| formula | space group | functional | birefringence (λ = 589 nm) |
|---|---|---|---|
| orthorhombic K2CuBr3F | Amm2 | ML-r2SCAN+rVV10 shifted to the HSE06 gap | 0.32 |
| tetragonal Li4Ac4Cu3NiF24 | P4/nmm | ML-r2SCAN+U shifted to the HSE06 gap | 0.0195 |
| Gd11Al20SbO48 | F222 | ML-r2SCAN shifted to the HSE06 gap | 0.0169 |
| monoclinic Ba2MgTi2O7 | C2/c | ML-r2SCAN shifted to the HSE06 gap | 0.077 |
| orthorhombic SrTeOS | Pnma | ML-r2SCAN shifted to the HSE06 gap | 1.53 |
| monoclinic Rb2OsO2F4 | C2/m | ML-r2SCAN shifted to the HSE06 gap | 0.49 |
| trigonal RbK2Gd(PO4)2 | P-3m1 | ML-r2SCAN+U shifted to the HSE06 gap | 0.0079 |
| tetragonal Cs2AuCl5 | I4mm | ML-r2SCAN+rVV10 shifted to the HSE06 gap | 0.87 |